| Formula | Space group | Theory | ΔEf [eV per atom] |
|---|---|---|---|
| Mn2ZnO2 | #92 | ML-DFT-r2SCAN | -1.45 |